Estimates, from a fitted model

# ML-estimated band gap [eV]; ML-estimated thermal conductivity [W/mK]
Zn0.94Mn0.06S: 3.54, 8
BaPO0.15S2.85: 4.23, 1.0
Gd2TiBeO6 [P21/c]: 3.93, 2.8
Cs2ReCO6: 3.20, 1.3
Al0.53Ga0.47As [F-43m]: 2.05, 19
MnAsS: 1.18, 4.6
ZrTe0.72Se1.28: 0.55, 3.1
KBiBr2Se: 1.43, 0.47
B5Br0.75Cl0.25O9Sr2: 6.36, 2.3
Ag0.4Li1.6Se: 2.89, 1.8
YNb2BiO8: 3.41, 1.5
YTe4W: 0.32, 1.5
LaAgGeS4 [P21]: 2.81, 0.8
LiGa0.6Al0.4Te2: 2.20, 3.3
Sr3In1.6Fe0.4O6: 2.90, 2.4
Cs0.36Rb0.64GaS2: 3.68, 1.2
In0.83Ga1.17HgSe4: 1.76, 1.0
LiIn0.99Ga0.01S2: 3.52, 5.7
In2S4Bi: 1.49, 1.0
Re3S4Cl: 1.85, 2.3
LiTb0.9Er0.1Se2: 2.55, 1.7
BaCo2S4O12: 3.81, 2.3
La2In0.0495Ga0.2805SbS5: 1.86, 0.9
MgCu2SnSe4 [Pc]: 1.16, 2.4